Surrogate-model predictions

YOF (R-3m), Cr_i in the +1 charge state, rhombohedral
functional: estimated r2SCAN
migration enthalpy: 2.03 eV